Properties predicted by machine learning for possibly hypothetical materials.

[ML-r2SCAN+rVV10] ScPd3(111) with an Ag3Sn(100) overlayer: contact potential difference Φ(film) − Φ(substrate) = 0.00 eV
[ML-r2SCAN+rVV10] Cmcm ZrSi2(021) on P213 CoSi(100): contact potential difference Φ(film) − Φ(substrate) = 0.32 eV
[ML-r2SCAN+rVV10] Fe3Si(110) with a TiSi(001) overlayer: contact potential difference Φ(film) − Φ(substrate) = -0.84 eV
[ML-r2SCAN+rVV10] TiW(110) [bcc (110)] with a Hf2Ge(211) overlayer, coincidence cell 2: contact potential difference Φ(film) − Φ(substrate) = -0.41 eV